Estimates from a network trained on simulations for materials that may not exist (not first-principles results).

Calculations on Mn3Ga6Cu5Se16 in Pbca with ML-r2SCAN and PBEsol+U yield a low-frequency dielectric constant of 12.3.
Calculations on RbSrCdCl5 in C2/c with ML-r2SCAN+rVV10 yield an effective mass of holes of 5.5 m_e.
Calculations on Mg23Ga2Ge15S8 in P1 with ML-HSEsol yield an estimated band-gap energy of 0.54 eV.
Calculations on the junction between Al0.625Ga0.375As0.875P0.125 and In0.1875Al0.8125P, pseudomorphic on In0.3125Ga0.6875P(001) with ML-HSE06+SOC (remark: this method failed a lab check) yield a conduction-band offset (In0.1875Al0.8125P minus Al0.625Ga0.375As0.875P0.125) of -0.32 eV.
Calculations on ScNi3 in P4_12_12 with ML-DFT (PBEsol) yield a resistivity ρ at 300 K of 24.0 micro-ohm cm.
Calculations on Na2TiTe3(201) surface in Cmcm with ML-r2SCAN+rVV10 yield a surface formation energy of 0.32 J/m2.
With ML-hybrid DFT (HSE06), we obtain for Sr2ZnCdSiGeS8 in R3 a high-frequency dielectric constant of 4.97.
Calculations on interstitial Pr in Cd3ZnTe4 in I-42m with an ML model of the study of a defect (r2SCAN, against HSE06's band edges) (remark: further charges may be stable) yield a defect formation energy (DFE) with E_F at the center of the band gap, under defect-favoring growth conditions of 2.12 eV.
With ML-DFT (r2SCAN), we obtain for Ca2BiNbO6 in P-3 an effective mass of holes of 1.24 m_e.
Calculations on Y3CaCu2 in P4/mmm with ML-DFT (r2SCAN) yield an estimated band-gap energy of 0.00 eV.
Calculations on the junction between MgS0.4375Se0.5625 and In0.75Ga0.25As0.875P0.125, pseudomorphic on InP(001) with ML-HSE06+SOC (remark: this method failed a lab check) yield a conduction-band offset (In0.75Ga0.25As0.875P0.125 minus MgS0.4375Se0.5625) of -1.17 eV.
Calculations on Si–Y–Ti–O–N glass (17.8 at.% Si, 14.5 at.% Y, 4 at.% Ti, 60.5 at.% O and 3.2 at.% N) with an ML model of a learned potential yield a density ρ of 3.69 g cm⁻³.
With ML-DFT (r2SCAN), we obtain for Ti3Zn2Rh in P4/mmm a K_0 of 140 GPa.
Calculations on cubic ZnS(110) deposited on B1 LiF(100) with ML-r2SCAN+rVV10 with HSE06 band edges yield a valence-band offset (ZnS minus LiF) of 3.85 eV.
With ML-DFT (r2SCAN), we obtain for Cu6RhCsSe8 in F-43m a modulus of rigidity (G) of 13.6 GPa.
Calculations on La9Al3N2(10-12) surface in P-3m1 with an ML model of the study of adsorption in HSE06+D4 (starting from r2SCAN's structures) yield a ΔE_ads of Cl (HSE06-D4) of -3.33 eV.
Calculations on a-SiO2/a-HfO2 (oxide layer: 50% Ba + 50% V, 10.9×10¹⁴ cations/cm²) with ML-DFT (r2SCAN) (remark: a learned potential made the glass; this method failed a lab check; the HfO2 is largely crystalline) yield a V_th shift of -0.775 V.
With ML-r2SCAN+rVV10 with HSE06 band edges, we obtain for Al on the Hf site in Tl2HfSe3 in P2_1/m (in the growth that favours it most) (remark: further charges may be stable) a defect formation energy E^f for a mid-gap Fermi level of 0.10 eV.
With ML-PBE0, we obtain for RbReO4 in R3 a high-frequency dielectric constant of 2.25.
Calculations on Se on the I site in ordered Al2PI1.625Br1.375 in P1 with an ML model of the study of a defect (r2SCAN, against HSE06's band edges) (remark: further charges may be stable) yield a defect formation energy (DFE) with E_F at the center of the band gap, under defect-favoring growth conditions of 0.64 eV.
With ML-DFT (r2SCAN), we obtain for LuMgGaFe3As13Rh in P-1 a K_0 of 110 GPa.
Calculations on Ca2RuH2 in I4/mmm with ML-DFT (r2SCAN) yield a plasma frequency ω_p of 2.90 eV.
With ML-r2SCAN+D4, we obtain for Zn(NO3)2(010) surface in Ccce a valence band maximum below the vacuum level of 8.06 eV.
Calculations on P-62m TaN(10-11) on Cmce BaB2Se6(001) with ML-r2SCAN+rVV10 with HSE06 band edges (remark: this method failed a lab check) yield an n-type barrier height of 1.30 eV.
With ML-r2SCAN with HSE06's shift, we obtain for B–Si–O glass (27.3 at.% B, 10.6 at.% Si and 62.1 at.% O) (remark: a learned potential made the glass; this method failed a lab check) an estimated Tauc gap of 8.08 eV.
Calculations on a hexagonal Cr2AlC(10-10)/cubic GaP(110) stack with ML-r2SCAN+rVV10 (remark: this method failed a lab check) yield an interfacial work of separation of 1.18 J/m2.
Calculations on BaCaCdP2 in R-3m with ML-r2SCAN+rVV10 yield an estimated band-gap energy of 1.12 eV.
With ML-r2SCAN with HSE06 band edges, we obtain for interstitial Se in ZnMgSe2 in I-42d (in the growth that favours it most) (remark: further charges may be stable) a defect formation energy E^f for a mid-gap Fermi level of 1.75 eV.
With ML-DFT (r2SCAN), we obtain for Sr2AgF7 in P2_1/c a modulus of rigidity (G) of 25.9 GPa.
With an ML model of a dielectric-dependent hybrid+SOC, we obtain for Ba0.5Pb0.5TiO3/Ba0.5Sr0.5TiO3 on Ca0.5Pb0.5HfO3(001) (remark: this method failed a lab check) a valence-band offset (Ba0.5Pb0.5TiO3 minus Ba0.5Sr0.5TiO3) of 0.46 eV.
With ML-r2SCAN+U, we obtain for Nd2FeGaO6(10-14) surface in R-3 (remark: 4f levels left out) a valence band maximum below the vacuum level of 6.11 eV.
With ML-r2SCAN+rVV10, we obtain for the interface between Pd(001) and TaN-terminated Ta2N(11−21) (remark: this method failed a lab check) an interfacial work of separation of 4.62 J/m2.